Rough figures, taken from calculations and perturbed at random.

The predicted interstitial site energy in the bulk-like region of In0.5Ga0.5P, referenced to the main interfacial site for Cl as an interstitial at the interface of In0.5Al0.5P on In0.5Ga0.5P(001) (1.55×10¹⁴ per cm²), using approximate hybrid DFT (HSE06), is about 0.10 eV.
In the case of the vacancy–hydrogen complex (v_Zr–H_i) in hafnium zirconate (HfZrO4) (Pc, monoclinic, ordered alloy structure), the (1-/3-) CTL above the VBM from approximate DFT (r2SCAN) is about 0.37 eV.
Within approximate hybrid DFT (HSE06), the association energy (Mg_Hf′′ + N_O• → (Mg_Hf-N_O)′, energy cost of separating the pair) for the magnesium–nitrogen complex (Mg_Hf–N_O) in o-hafnium(IV) oxide (Pca21, orthorhombic) (remark: Mg_Hf–N_O(-1) has rearranged away from the named sites; the host may rearrange around Mg_Hf–N_O(-1)) comes to about 0.96 eV.
For a system consisting of the GaS/Sb2Te2Se vdW heterojunction, the approximate r2SCAN+rVV10 with HSE06 band edges CBO (GaS relative to Sb2Te2Se) is 1.20 eV.
If you need the segregation energy relative to the bulk for Ga for Si in the film (site 1, with 4 Ti and 3 Si as neighbours) at a contact of amorphous Ti0.50Si0.50 on Si, sample 3, approximate HSE06 + spin-orbit coupling gives about -1.0 eV.
When substitutional In on the Al or Ga site at the Al0.25Ga0.75As/GaAs(001) heterointerface (1.56×10¹⁴ cm⁻²) is treated with approximate hybrid DFT (HSE06), the shift in band alignment of Al0.25Ga0.75As with respect to GaAs is 0.0 eV.
With approximate r2SCAN+rVV10, the separation work for tetragonal FePd (100) grown on α-Li3N (10-10) (remark: this method failed a lab check: work of separation) is 1.46 J m-2.
System: Al on Si's site next to C on Si's site in 3C-SiC (F-43m) (remark: Al_Si(0) may not be converged); functional: approximate hybrid DFT (HSE06); association energy (neutral defects, energy cost of separating the pair): about 0.54 eV.
When Zr on Y's site next to interstitial O in cubic Y2O3 (Ia-3) is treated with approximate DFT (r2SCAN), the (2+/1+) CTL above the VBM is about -0.12 eV.
Applied to the MoTe2/MoSSe vdW heterojunction (remark: this method failed a lab check: barrier for holes), approximate r2SCAN+rVV10 with HSE06 band edges gives the VBO (MoSSe relative to MoTe2) as about -0.5 eV.
Using approximate hybrid DFT (HSE06), we find that the energy of segregation to the interface from within In0.5Al0.5As for Si replacing Al, Ga or In at the interface of In0.5Al0.5As grown on (001) In0.5Ga0.5As (1.44×10¹⁴ cm⁻²) is -0.19 eV.
For a system consisting of S in place of Ge or Si at the interface of Si0.75Ge0.25 on Si(001) (1.69×10¹⁴ per cm²) (remark: the alloy is an ordered stand-in), the approximate DFT (r2SCAN) energy of segregation to the interface from within Si0.75Ge0.25 is about 0.0 eV.
